Machine-learning estimates, not calculations

- c-silicon, Al_{Si}–Cu_{Si}: ML-estimated HSE06 binding energy (positive if they attract) (Al_Si(-1) + Cu_Si(+1) + h⁺ → Al_Si–Cu_Si(+1)) 1.2 eV
- fcc iridium, migration of the Pd_{Ir}–v_{Ir} pair: ML-predicted r²SCAN migration barrier 2.48 eV